Surrogate-model predictions

crystal & theory & remark & work of separation [J m-2] \\
\hline
P-3m1 MgI2(01-11) on R-3m Sb2Te3(0001) & surrogate r²SCAN+rVV10 & - & 0.2 \\
Ba(110) in contact with YB-terminated YB2(11−21) & surrogate r²SCAN+rVV10 & this method has passed no lab check, and failed one on pairs that react & 1.7 \\
Ir(111) in contact with BaWO4(101) & surrogate r²SCAN+rVV10 & this method failed a lab check: a work of adhesion's change between two substrates & 0.6 \\
Fm-3m Rh(111) on Fd-3m YIr2(111) & surrogate r²SCAN+rVV10 & - & 4.4 \\
ErMg(111)/La10Si8O3(10-10) stack & surrogate r²SCAN+rVV10 & - & 2 \\
LaNi2(111)/TaP(101) stack & surrogate r²SCAN+rVV10 & - & 3.1 \\
Al(111) in contact with B-terminated ReB2(0001) & surrogate r²SCAN+rVV10 & this method has passed no lab check, and failed one on pairs that react & 2 \\
Ce(111) in contact with Mo-terminated Mo2B(001) & surrogate r²SCAN+rVV10 & this method has passed no lab check, and failed one on pairs that react & 3.7 \\
P63/mmc Ti2GaC(0001) on P63/mmc AlTi4N3(0001) & surrogate r²SCAN+rVV10 & - & 5.1 \\
Im-3m Fe(100) on Fd-3m LuIr2(100) & surrogate r²SCAN+rVV10 & - & 3.5 \\
NiAl(110)/LaFeO3(100) stack & surrogate r²SCAN+rVV10 & this method failed a lab check: work of separation & 1.5 \\
Pm-3m Fe4N(110) on P63/mmc Sr(0001) & surrogate r²SCAN+rVV10 & - & 1.8 \\
Nb(110) in contact with YAlO3(001) & surrogate r²SCAN+rVV10 & this method failed a lab check: a work of adhesion's change between two substrates & 2.1 \\
MnBi(10-10)/Ru2Si(010) stack & surrogate r²SCAN+rVV10 & - & 2.3 \\
Mn2Au(103)/BP(110) stack & surrogate r²SCAN+rVV10 & this method failed a lab check: work of separation & 2.4 \\
SrO(100)/YAlO3(001) stack & surrogate r²SCAN+rVV10 & - & 0.9 \\
Pr2O2Te(101)/TeO3(11-20) stack & surrogate r²SCAN+rVV10 & - & 2.4 \\
Ni(110)/Si2N2O(110) stack & surrogate r²SCAN+rVV10 & this method failed a lab check: work of separation & 2.2 \\
MgNb2O6(100)/Ge2ON2(100) stack & surrogate r²SCAN+rVV10 & - & 1.6 \\
LaCd(110)/Rb2Se(110) stack & surrogate r²SCAN+rVV10 & this method failed a lab check: work of separation & 0.9 \\
AlN(11-20)/Si2N2O(110) stack & surrogate r²SCAN+rVV10 & - & 3.6 \\
LaNi2(111)/YAlO3(110) stack & surrogate r²SCAN+rVV10 & this method failed a lab check: work of separation & 2.1 \\
HfN(100)/IrGe4(10-11) stack & surrogate r²SCAN+rVV10 & - & 2.4 \\
Co2FeAl(111)/VB2(10-11) stack & surrogate r²SCAN+rVV10 & - & 3.8 \\